Q: What does ML-DFT-HSE06 give for the (100) C7H8CdN4O5S surface (P21, no. 4) (from the bulk band edges)?
A: The ionisation energy is 6.94 eV.

Q: What does ML-optB86b-vdW give for In2GeTe4 (C2/m)?
A: The estimated band gap Eg is 0.00 eV.

Task: estimate the ML-HSE06 with spin-orbit coupling where it matters, over all directions result for NbReO6 (Cc, no. 9).
Answer: conduction-band effective mass 1.10 m_0

Q: What does ML-DFT-r2SCAN give for yttrium antimonide (Fm-3m, no. 225)?
A: The electrical resistivity at 300 K is 22.6 μΩ cm.